According to ML-r²SCAN+rVV10, single-layer antimonene in contact with NiSi2(111) has an unrelaxed interfacial cleavage energy of 0.8 J/m^2. According to ML-r²SCAN+rVV10, single-layer MoSSe (Se side down) in contact with IrO2(110) has an unrelaxed interfacial cleavage energy of 0.5 J/m^2. According to ML-r²SCAN+rVV10, monolayer ZrS2 on Td-MoTe2 has an unrelaxed interfacial cleavage energy of 0.3 J/m^2. At the ML-r²SCAN+rVV10 level, single-layer arsenene in contact with Pb(111) shows an unrelaxed interfacial cleavage energy of 0.4 J/m^2.